In place of calculations or measurements, all entries below give a machine-learned model's estimate of what the named method would yield. Some random noise has been added.

For the 1NN complex of Sr substituting for Si with interstitial vanadium in SiGe (F-43m) (remark: all defects neutral), the pair binding energy expected from surrogate HSE06 is about 2.6 eV.
If you need the interstitial trapping energy for F at an interstitial site attached to the dopant-decorated vacancy As3V in silicon (remark: all defects neutral), surrogate HSE06 gives 3.0 eV.
The surrogate HSE06 value of the interstitial trapping energy for interstitial Nb bound to a single Te3V defect in germanium (remark: all defects neutral) is 1.70 eV.
In the surrogate HSE06 description of the vacancy-dopant cluster TeGaV in Ge (remark: all defects neutral), the total cluster binding energy is about 3.5 eV.
The entry for germanium containing a single Pt interstitial attached to the dopant-decorated vacancy In3V (remark: all defects neutral) records the surrogate HSE06 interstitial trapping energy as 2.4 eV.
